Surrogate-model predictions

According to ML-r2SCAN+rVV10, rhombohedral RbLuSe₂(112̄0) on top of tetragonal Cu₂S(102) has an interface separation energy of 0.7 J/m². At the ML-r2SCAN+rVV10 level, MnP-structured PdSi(011) covered by Sn(100) (remark: this method has passed no lab check, and failed one on pairs that react) shows a work of interfacial separation per unit area of 1.55 J/m². According to ML-r2SCAN+rVV10, Pmmn TaNi3(010) on I4/mcm Ir3Si(101) has an interface separation energy of 5.32 J/m². According to ML-r2SCAN+rVV10, Fm-3m Ir(110) on P21/c Bi2O3(010) (remark: this method failed a lab check: work of separation) has an interface separation energy of 1.3 J/m².